1. CsSnTe2 (I4/mcm): ML-r2SCAN bulk resistivity at room temperature 82 μΩ·cm
2. Al$_{87}$N$_{13}$ glass (mass density 2.442 g cm⁻³): ML-r²SCAN+rVV10 (remark: a learned potential made the glass) Young's modulus of elasticity 120 GPa
3. amorphous Y59Al27Si14 oxide: ML-r2SCAN (remark: a learned potential made the glass) formation energy per atom -3.5 eV/atom
4. ZnNiP2S6 (P21): ML-r²SCAN+rVV10 estimated band gap 1.4 eV
5. (401)-oriented Ag$_2$PtBr$_8$ surface (C2/m, No. 12): ML-r²SCAN+rVV10 E$_{vac}$ − E$_{VBM}$ 6.7 eV
6. largely disordered ReZn on amorphous Al2O3 with 4.5 O/nm² between them: ML-r2SCAN (remark: a learned potential made the glass) W$_{sep}$ (unrelaxed) 2.2 J m⁻²
7. Zn$_8$Cd$_3$SnSe$_{12}$ (P1, No. 1): ML-GW (G0W0@r²SCAN) estimated band gap 1.5 eV
8. amorphous Ge11S57Se23Te9: ML-r²SCAN with HSE06's shift (remark: a learned potential made the glass; this method failed a lab check) estimated Tauc optical gap 1.7 eV
9. ScAu$_6$In (C2/m, No. 12): ML-r2SCAN ħω_p 5.0 eV
10. InP–AlAs$_{1-x}$Sb$_x$ (x = 0.375) heterointerface on Zn$_{0.5}$Mg$_{0.5}$Te(110): ML-HSE06 + SOC (remark: this method failed a lab check) conduction band offset E$_c$(AlAs$_{0.625}$Sb$_{0.375}$) − E$_c$(InP) 0.8 eV
11. LaPd$_2$Au (P4/mmm, No. 123): ML-r2SCAN compression modulus 113 GPa
12. Fe$_6$IrPt$_5$ (Immm, No. 71): ML-r2SCAN ħω_p 5.1 eV